Estimated by a model fitted to DFT

[ML-predicted DFT-HSE06] rutile GeO2 (P42/mnm), As on Ge's site next to interstitial vanadium (V, which isn't a vacancy) (remark: shallow levels aren't counted): (0/-) acceptor level above the valence band = 3.6 eV
[ML-predicted DFT-HSE06] 4H-SiC (P63mc), P_C–Cr_i complex: binding energy of the complex (P_C[+] + Cr_i[+] → (P_C–Cr_i)[2+], positive = bound) = -0.42 eV
[ML-estimated DFT-HSE06] monoclinic HfO2 (P21/c), P on O's site next to interstitial Na: binding energy of the complex (P_O[7+] + Na_i[+] → (P_O–Na_i)[8+], positive = bound) = -1.07 eV
[ML-DFT-HSE06] alpha-Al2O3 (R-3c), Fe on Al's site next to Zr on Al's site (remark: shallow levels aren't counted): (-/2-) double acceptor level below the conduction band = 0.87 eV
[ML-estimated DFT-HSE06] wurtzite GaN (P63mc), vacancy of Ga next to interstitial Li: binding energy of the complex (Fermi energy at the valence band edge, positive = bound) = 0.37 eV
[ML-predicted DFT-HSE06] diamond-cubic Ge (Fd-3m), Bi_Ge–Li_i complex (remark: shallow levels aren't counted): (2+/0) transition level below the conduction band = 0.17 eV
[surrogate DFT-HSE06] bromellite (BeO), Ca_Be–Co_i complex: binding energy of the complex (Ca_Be[0] + Co_i[3+] → (Ca_Be–Co_i)[3+], positive = bound) = 0.34 eV
[ML-predicted DFT-HSE06] monoclinic ZrO2 (P21/c), B on Zr's site next to Si on Zr's site: binding energy of the complex (B_Zr[2+] + Si_Zr[+] → (B_Zr–Si_Zr)[3+], positive = bound) = 0.76 eV